- BeSnAsP in Cc: ML-r²SCAN static dielectric constant 12.4
- TeO(SO4) in P-1: ML-r²SCAN+U and HSE06 static dielectric constant 18.9
- YGaO3 in Imma: ML-r²SCAN static dielectric constant 27.7
- Al2GeS10 in P63mc: ML-r²SCAN and r²SCAN+rVV10 static dielectric constant 6.8
- YTi6MoN11 in C2/m: ML-r²SCAN static dielectric constant 119
- Ga2GeO4 in I41/a: ML-r²SCAN+U and PBEsol+U static dielectric constant 13.6
- Y2MgMnGe3O12 in P63/m: ML-r²SCAN, with HSE06's ε∞ static dielectric constant 11.9
- NaCrF3 in C2/m: ML-r²SCAN+U and HSE06 static dielectric constant 6.25
- Fr2SiS3 in C2/m: ML-r²SCAN and r²SCAN+rVV10 static dielectric constant 7.2
- NiZr4O9 in C2/m: ML-r²SCAN static dielectric constant 24.1
- La2CaO4 in R-3m: ML-r²SCAN static dielectric constant 26.1
- CsVWO6 in P1: ML-PBEsol+U static dielectric constant 20.7
- Rb2Sb3CrSe6 in Fmmm: ML-r²SCAN+U and PBEsol+U static dielectric constant 32.7
- BiMgO2F in P4mm: ML-r²SCAN static dielectric constant 15.7
- Y2Sc4B6P3N9 in I-42d: ML-r²SCAN static dielectric constant 20.5
- MgAl6Zn2Ru3O18 in R-3: ML-PBEsol+U static dielectric constant 14.3